# A fitted model's guesses for real and hypothetical materials (not calculations)

a-Nb50Lu30Sn11Se9 (at.%) by ML-r²SCAN+rVV10 (remark: a learned potential made the glass) => formation energy per atom -0.29 eV/atom
amorphous Ge23Ti18Sb14Te45 by ML-r²SCAN+rVV10 (remark: a learned potential made the glass) => formation energy per atom -0.17 eV/atom
amorphous Ta50Sn27Pb23 oxide by ML-r²SCAN+rVV10 (remark: a learned potential made the glass) => formation energy per atom -2.47 eV/atom
a-Hf0.85Si0.15O0.92N0.72 by ML-r²SCAN+rVV10 (remark: a learned potential made the glass) => formation energy per atom -2.70 eV/atom
a-TiO2–La2O3 (95.3 mol% TiO2, 4.7 mol% La2O3) by ML-r²SCAN+rVV10 (remark: a learned potential made the glass) => formation energy per atom -3.36 eV/atom
a-Al0.57B0.43O1.05N0.3 by ML-r²SCAN+rVV10 (remark: a learned potential made the glass) => formation energy per atom -2.49 eV/atom
amorphous Ir70La30 oxynitride with 33% N by ML-r²SCAN+rVV10 (remark: a learned potential made the glass) => formation energy per atom -1.61 eV/atom
a-Sc2O3–Al2O3–P2O5 (60 mol% Sc2O3, 36 mol% Al2O3, 4 mol% P2O5) by ML-r²SCAN+rVV10 (remark: a learned potential made the glass) => formation energy per atom -3.53 eV/atom
a-SiO2–MgO–GeO2 (78 mol% SiO2, 18 mol% MgO, 4 mol% GeO2) by ML-r²SCAN+rVV10 (remark: a learned potential made the glass) => formation energy per atom -2.90 eV/atom
a-In2O3–K2O–SiO2–Ga2O3 (28 mol% In2O3, 23.2 mol% K2O, 40 mol% SiO2, 8.8 mol% Ga2O3) by ML-r²SCAN+rVV10 (remark: a learned potential made the glass) => formation energy per atom -2.27 eV/atom
amorphous Sb23Se32Te45 by ML-r²SCAN+rVV10 (remark: a learned potential made the glass) => formation energy per atom -0.02 eV/atom
amorphous Ga77Si15Ta8 oxide by ML-r²SCAN+rVV10 (remark: a learned potential made the glass) => formation energy per atom -2.26 eV/atom
amorphous Sb16W5Ag6Se73 by ML-r²SCAN+rVV10 (remark: a learned potential made the glass) => formation energy per atom -0.07 eV/atom
a-Mg14As11Se75 (at.%) by ML-r²SCAN+rVV10 (remark: a learned potential made the glass) => formation energy per atom -0.23 eV/atom
a-ZrO2–La2O3–Ta2O5–HfO2 (75.6 mol% ZrO2, 9.3 mol% La2O3, 7 mol% Ta2O5, 8.1 mol% HfO2) by ML-r²SCAN+rVV10 (remark: a learned potential made the glass) => formation energy per atom -3.63 eV/atom
a-P2O5–MgO–SiO2 (40.8 mol% P2O5, 50.7 mol% MgO, 8.5 mol% SiO2) by ML-r²SCAN+rVV10 (remark: a learned potential made the glass) => formation energy per atom -2.67 eV/atom